Formula  Space group  Theory  Longitudinal acoustic velocity [km s⁻¹]
Mg$_{6}$GaSe$_{2}$  P-62m  ML-r2SCAN  4.91